Neural-network predictions for real and hypothetical materials (not simulated directly).

ML-r²SCAN+rVV10 run on amorphous 84SiO2–16WO3 (mol%) (remark: a learned potential made the glass) finished: Young's modulus = 57 GPa
ML-r²SCAN+rVV10 run on amorphous In82Sn12Sb6 oxide (remark: a learned potential made the glass) finished: Young's modulus = 110 GPa
ML-r²SCAN+rVV10 run on amorphous La69Mo31 oxide (remark: a learned potential made the glass) finished: Young's modulus = 68 GPa
ML-r²SCAN+rVV10 run on amorphous Ba47Hf23Zr18Si12 oxide (remark: a learned potential made the glass) finished: Young's modulus = 64 GPa
ML-r²SCAN+rVV10 run on amorphous Sn46Si30Ga16Mo8 oxide (remark: a learned potential made the glass) finished: Young's modulus = 90 GPa
ML-r²SCAN+rVV10 run on a-Te0.67Si0.22Ba0.11O0.793N0.732 (remark: a learned potential made the glass) finished: Young's modulus = 48.5 GPa
ML-r²SCAN+rVV10 run on a-Al0.68Si0.32O0.696N0.643 (remark: a learned potential made the glass) finished: Young's modulus = 190 GPa
ML-r²SCAN+rVV10 run on a-Hf0.56Al0.44O0.781N0.666 (remark: a learned potential made the glass) finished: Young's modulus = 169 GPa
ML-r²SCAN+rVV10 run on amorphous Sb58W42 oxide (remark: a learned potential made the glass) finished: Young's modulus = 50.0 GPa
ML-r²SCAN+rVV10 run on amorphous Al71Si29 oxynitride with 51% N (remark: a learned potential made the glass) finished: Young's modulus = 194 GPa
ML-r2SCAN meta-GGA run on B37Co55Ta8 metallic glass (remark: a learned potential made the glass; the modulus is about 15% above a fully relaxed glass's) finished: Young's modulus = 226 GPa
ML-r2SCAN meta-GGA run on Al81Si19 metallic glass (remark: a learned potential made the glass; the modulus is about 15% above a fully relaxed glass's) finished: Young's modulus = 86 GPa